ML estimates (not first-principles results):

- Sc5GaBi4 in I4/m: ML-HSE06 estimated band gap 0.00 eV
- Ag5Sr in P6/mmm, #191: ML-HSE06 estimated band gap 0.00 eV